Predictions of a model fitted to DFT for materials that may not exist (not calculations):

ML-r2SCAN meta-GGA run on InLa2Te in No. 123, neutral vacant In site, In-rich conditions finished: defect formation enthalpy ΔH_f = 1.6 eV